A fitted model's guesses for real and hypothetical materials:

Rh2CuSb (Fm-3m) was studied in ML-r²SCAN, where its reflectivity for light of wavelength 633 nm equals 50 %.
Within ML-r²SCAN, SrAu4 (I4/m) is found to have a reflectivity for light of wavelength 633 nm of 60 %.
Within ML-r²SCAN, monoclinic Y3IrGe3 (No. 12) is found to have a reflectivity for light of wavelength 633 nm of 40 %.
ZrLaSn6 (P4/mmm) was studied in ML-r²SCAN, where its reflectivity for light of wavelength 633 nm equals 68 %.
Within ML-r²SCAN, trigonal Ta4V6Co3Pd5 (No. 156) is found to have a reflectivity for light of wavelength 633 nm of 61 %.
Within ML-r²SCAN, tetragonal KPd4P2 (No. 136) is found to have a reflectivity for light of wavelength 633 nm of 58 %.
Ba2Sn17 (P2/m) was studied in ML-r²SCAN, where its reflectivity for light of wavelength 633 nm equals 70 %.
Mg4Pd5In (P4/mmm) was studied in ML-r²SCAN, where its reflectivity for light of wavelength 633 nm equals 71 %.
Y2Pt4Si3Sb (P-4m2) was studied in ML-r²SCAN, where its reflectivity for light of wavelength 633 nm equals 48 %.
triclinic SrTi7Mn8Ga2Ag (No. 1) was studied in ML-r²SCAN, where its reflectivity for light of wavelength 633 nm equals 54 %.
Within ML-r²SCAN, SbCoFe2 (I-4m2) is found to have a reflectivity for light of wavelength 633 nm of 56 %.
Within ML-r²SCAN, cubic TiNbIrMn (No. 216) is found to have a reflectivity for light of wavelength 633 nm of 60 %.